Output of a DFT surrogate for real and hypothetical materials (not simulated directly):

[ML-r²SCAN] Al2 Mg2 Ni2 Sr3 (I4̄m2, No. 119): elastic constant (C11) = 61 GPa